Machine-learned estimates follow: all values approximate what the named method would give, and none is a calculation or measurement. Some random noise has been added.

Within ML-HSE06, the binding energy (positive if they attract) (between neutral defects) for Zn on B's site next to interstitial Ti in cubic BAs (F-43m) comes to 2.2 eV.
Note that the ML-HSE06 pairing energy (positive means attraction) for neutral pair from neutral constituents for Br on Ge's site next to P on Si's site in zinc-blende SiGe (F-43m, an ordered alloy) is about 1.99 eV.
The table lists the ML-r²SCAN interfacial segregation energy (energy at the preferred interface site, taking the semiconductor interior as zero) for Zn on the Ge sublattice in the interfacial region of ErAs/Ge(110) (remark: an idealized interface) as -1.18 eV.
When the Cr interstitial paired with a Sb atom occupying a Ga lattice site in CuAu-I ordered In₀.₅Ga₀.₅As (ordered alloy phase) is treated with ML-HSE06, the binding energy (positive if they attract) (between neutral defects) is about 0.5 eV.
Result for the Cl_O–Hf_La center in A-La2O3, ML-HSE06 level, association energy for neutral defects (energy released on pairing): 1.21 eV.
Going by ML-r²SCAN, the impurity-modified work of separation for the Au(001)/V-terminated VB2(0001) interface with F at 1/3 monolayer coverage (remark: not checked against measurements) should be about 1.6 J m-2.
Q: What is the ML-HSE06 binding energy (positive if they attract) (between neutral defects) for a Nb–La defect pair (Nb_{Cu}–La_{Cu}) in cuprous oxide (Cu2O) (#224)? A: 0.9 eV.
The ML-r²SCAN data give the minimum segregation energy (interface minus semiconductor interior, at the most favourable site) for interstitial B at the interface of Ge(110) with an overlayer of YSi (remark: an idealized interface) as -1.7 eV.
What does ML-r²SCAN give for the interfacial dopant segregation energy of an interstitial Au atom located at the Si(001)/LaGa2 boundary (remark: an idealized interface)? about -2.8 eV.
Turning to W_i–Ta_i in ZnTe, the ML-HSE06 binding energy Eb (neutral defects, positive = bound) amounts to 2.1 eV.
The separation energy per unit area (after relaxation, impurity kept on the side that minimizes the energy) for Ir(111) on SrO(110) with 0.65 ML of Cl trapped beneath the film (remark: not checked against measurements), according to ML-r²SCAN, is 0.82 J m-2.
